{"formula": "body-centered tetragonal indium", "case": "Hf as a dilute alloying solute", "xc": "ML-r2SCAN meta-GGA", "ΔH_sol (elemental solute reference) [eV]": 0.12}
{"formula": "1L MoTe2 supported on NbC(100)", "xc": "ML-r2SCAN+rVV10 with HSE06 band edges", "remark": "this method failed a lab check", "n-type Schottky barrier height [eV]": 0.25}
{"formula": "AlPtTh", "sg": "P-62m", "case": "neutral missing Th atom, Th-rich", "xc": "ML-r2SCAN meta-GGA", "defect formation enthalpy ΔHf [eV]": 3.22}
{"formula": "Ta2Ni/AlN(10-10) Schottky junction", "xc": "ML-r2SCAN with HSE06 band edges", "remark": "this method failed a lab check", "n-type Schottky barrier height [eV]": 2.60}
{"formula": "AgGaGeSe4", "sg": "I-4", "xc": "ML-r2SCAN meta-GGA", "hole effective mass [m₀]": 0.98}
{"formula": "Ba3N3Sb", "sg": "Pnma", "xc": "ML-HSEsol", "estimated band gap Eg [eV]": 1.47}
{"formula": "amorphous Fe39P41La20", "xc": "ML-r2SCAN meta-GGA", "remark": "a learned potential made the glass", "formation energy per atom (E_form) [eV per atom]": -0.67}
{"formula": "Cr on amorphous HfSiO4 with 4.5 O/nm² between them", "xc": "ML-r2SCAN meta-GGA", "remark": "a learned potential made the glass", "work of separation with slabs frozen at the interface geometry [J/m^2]": 1.53}
{"formula": "chalcopyrite silver indium telluride", "case": "Pd-for-Ag substitution, in the growth that favours it most", "xc": "ML-r2SCAN+rVV10 with HSE06 band edges", "remark": "further charges may be stable", "defect formation enthalpy with the Fermi energy at midgap [eV]": 0.93}
{"formula": "Hf3Ba/a-Al2O3 interface, with 2 interfacial O atoms per nm²", "xc": "ML-r2SCAN meta-GGA", "remark": "a learned potential made the glass", "work of separation with slabs frozen at the interface geometry [J/m^2]": 2.49}
{"formula": "Ca9In10Ge12O48", "sg": "F222", "xc": "ML-r2SCANh", "estimated band gap Eg [eV]": 3.82}
{"formula": "Al4NiO8Zn", "sg": "P-1", "case": "(100) facet", "xc": "ML-r2SCAN meta-GGA", "E_vac − E_VBM [eV]": 5.58}
{"formula": "ReSn2Tc", "sg": "Fm-3m", "xc": "ML-DFT (PBEsol)", "shear modulus of elasticity [GPa]": 52}
{"formula": "PS2Tl", "sg": "P21/c", "xc": "ML-r2SCAN+rVV10", "shear modulus of elasticity [GPa]": 9.4}
{"formula": "Mg2N4SiSn", "sg": "Pc", "case": "(010) facet", "xc": "ML-r2SCAN+rVV10", "surface energy σ [J/m^2]": 2.01}
{"formula": "β-Al1.25Ga0.75O3/β-In0.25Ga1.75O3 on β-Ga2O3(010)", "xc": "an ML model of a dielectric-dependent hybrid + SOC", "remark": "this method failed a lab check", "Ev(first layer) - Ev(second layer) [eV]": -0.02}
{"formula": "R-3m Ca2PI(0001) grown on R-3m Ba3As2O8(0001)", "xc": "ML-r2SCAN+rVV10", "remark": "this method failed a lab check", "ideal work of separation (W_sep) [J/m^2]": 0.17}
{"formula": "Se2SiTe2", "sg": "P31", "case": "at 300 K", "xc": "ML-r2SCAN meta-GGA", "lattice thermal conductivity without isotope scattering [W m-1 K-1]": 0.76}
{"formula": "NaVO3", "sg": "P-4m2", "xc": "ML-r2SCAN meta-GGA", "r2SCAN high-frequency relative permittivity": 3.34}
{"formula": "Sc5Te4Tl", "sg": "Cmcm", "xc": "ML-r2SCAN+rVV10", "ΔEf [eV per atom]": -1.14}
{"formula": "Hf2MnS6", "sg": "P-31m", "xc": "ML-r2SCAN meta-GGA", "K0 [GPa]": 26.9}
{"formula": "MgS1−xSex (x = 0.375)/InxAl1−xP (x = 0.5625) (substrate: GaAs(001))", "xc": "ML-HSE06 + SOC", "remark": "this method failed a lab check", "Ec(second layer) - Ec(first layer) [eV]": -0.20}
{"formula": "indium phosphide (InP)", "sg": "F-43m", "case": "S-for-P substitution", "xc": "ML-HSE06 hybrid DFT", "remark": "further charges may be stable", "(+1/0) level relative to the valence band maximum [eV]": 1.42}
{"formula": "Cu2La3Mg", "sg": "P4/mmm", "xc": "ML-r2SCAN meta-GGA", "room-temperature resistivity [μΩ-cm]": 55}